Estimates from a network trained on simulations for real and hypothetical materials (not calculations).

ordered GeSe₀.₇₅S₀.₂₅ (R3m), (11-20) surface / ML-DFT-r2SCAN / oxygen adsorption energy calculated with the r²SCAN functional 0.8 eV
CaISe₂Y (P4/nmm) / ML-DFT-r2SCAN / G-modulus 12 GPa
melt-quenched amorphous Ge–As–Se (26 at.% Ge, 42 at.% As and 32 at.% Se) / ML-r²SCAN+rVV10 (remark: a learned potential made the glass) / material density 4.7 g/cm3
H₆Hf₂ThY (Pm) / ML-DFT-r2SCAN / estimated band gap 0.0 eV
melt-quenched amorphous Sn₀.₄₃W₀.₃₇Ga₀.₂Ox / ML-r²SCAN+rVV10 (remark: a learned potential made the glass) / Young's modulus of elasticity 73 GPa
LaNaS₂SnTe (Cmcm) / ML-r²SCAN and r²SCAN+rVV10 / static ε_r 31
Al₂NiS₄ (P-3m1) / ML-r²SCAN+rVV10 (remark: without LO-TO splitting) / ω_max(Γ) 574 cm^-1
CrGeY₆ (Pmc2₁), (010) surface / ML-RPBE / E_ads(Cl) from RPBE -3.0 eV
CrNb₂Si₂ (P4/mbm), (101) surface / ML-DFT-r2SCAN / E_surf 2.2 J/m²
KNbO3/Ba0.5Ca0.5ZrO3 on LaScO3(001) / an ML model of a dielectric-dependent hybrid + SOC (remark: this method failed a lab check) / VBO (KNbO₃ − Ba₀.₅Ca₀.₅ZrO₃) 0.6 eV
amorphous Zn84Ge10W6 oxide / ML-r²SCAN+rVV10 (remark: a learned potential made the glass) / energy of formation ΔE_f -1.7 eV/atom
O₈S₂Si (C2/c) / ML-DFT-r2SCAN / heat of formation -1.6 eV/atom